Estimates, from a fitted model

Columns: ML-estimated stiffness coefficient C33 [GPa]; ML-estimated shear modulus [GPa]; ML-estimated room-temperature thermal conductivity [W/(m K)]
Ta0.4Nb0.6P (space group I41md, tetragonal): 311 120 16
Fe0.45Cr1.55O3: 318 94 9
Ru2Si2Zr: 335 99 25
FMg5O12Sb3 (space group P63/m, hexagonal): 251 67 4.0
Cd0.1Be0.9 (space group P63/mmc, hexagonal): 270 102 63
Cs2K4Ni3Sb4: 40.1 9.6 1.0
Ni0.882Co0.098Mg0.01Sr0.01CO3: 169 61 5.4
Hf8.3Zr0.7Mo4NiO0.84: 249 57 6.9
HgKN3O6: 54 10.7 1.2
AgCaO2: 156 48.3 7.9
Tl3Co2SbSe3S2: 57 14.7 0.52
Cu0.8Ni0.2 (space group R-3m, rhombohedral): 258 57 180
Ga0.8Al0.2AsO4: 99 24.2 4.4
Bi0.9Sb0.1Se: 45.7 18.5 0.59
Cu0.6Pt0.4O: 249 41.9 8